Machine-learning estimates, not calculations

## Al2O3 [C2/m], Cr interstitial [+2], θ-phase
ML-predicted r2SCAN results
energy barrier for diffusion (excluding formation): 0.72 eV

## 3C-SiC, Cr_Si-C_i pair
ML-estimated HSE06 results
binding energy of the pair in charge state -1: 1.83 eV

## wurtzite GaN, Li_Ga-V_Ga complex
surrogate HSE06 results
remark: shallow levels aren't counted
depth of the -2/-3 level below the CBM: 0.83 eV

## monoclinic HfO2, W_Hf-Fe_i complex
ML-estimated HSE06 results
binding energy in the neutral charge state: 0.42 eV

## ZrO2, interstitial Cd atom, q = +2, monoclinic
ML-estimated HSE06 results
rate-limiting migration barrier: 2.36 eV

## C [Fd-3m], nearest-neighbor pair of an extra, interstitial Ni atom and S on the C site
ML-estimated HSE06 results
fixed-charge binding energy for S_C(-1) + Ni_i(-1) → S_C–Ni_i(-2): 2.51 eV

## diamond cubic Si [Fd-3m], interstitial Si next to interstitial vanadium (V, which isn't a vacancy)
ML-predicted HSE06 results
remark: shallow levels aren't counted
(0/+) level relative to the valence band maximum: 0.78 eV

## B4 ZnO, Cu_Zn-Mn_Zn complex
ML-predicted HSE06 results
remark: shallow levels aren't counted
thermodynamic charge transition level (+2/+1) from the valence band: 0.23 eV